formula & space group & functional & remark & estimated E$_g$ [eV] \\
\hline
UCr$_{2}$K$_{2}$S$_{6}$ & C2/m & ML-r²SCAN & - & 0.35 \\
NaTbSe$_2$ & R$\bar{3}$m & ML-r²SCAN+rVV10 & 4f levels left out & 2.17 \\